Surrogate-model predictions

tetragonal AlGaAs2(100) [zincblende (110)] with a cubic Ge(110) overlayer by ML-estimated r²SCAN+rVV10 -> work of separation 2.1 J/m²
Cmcm BaPd(010) on F-43m YNiBi(110) by ML-estimated r²SCAN+rVV10 (remark: this method failed a lab check: work of separation) -> work of separation 1.2 J/m²
trigonal Sc2C(0001) with a cubic Ag(110) overlayer by ML-estimated r²SCAN+rVV10 -> work of separation 2.6 J/m²
trigonal MgI2(01-11) with a tetragonal MoSi2(001) overlayer by ML-estimated r²SCAN+rVV10 (remark: this method failed a lab check: work of separation) -> work of separation 0.5 J/m²